compound, method, remark, effective workfunction Φ_eff [eV]
CaZr on amorphous ZrO2, ML-DFT-r2SCAN, a learned potential made the glass; this method failed a lab check, 3.57
AgHf on amorphous ZrO2, ML-DFT-r2SCAN, a learned potential made the glass; this method failed a lab check, 3.72
largely disordered FeMo on amorphous HfSiO4 with 7 O/nm² between them, ML-DFT-r2SCAN, a learned potential made the glass; this method failed a lab check, 4.95
"Ti3Si on amorphous HfSiO4, interfacial oxygen 4.5 nm⁻²", ML-DFT-r2SCAN, a learned potential made the glass; this method failed a lab check, 4.12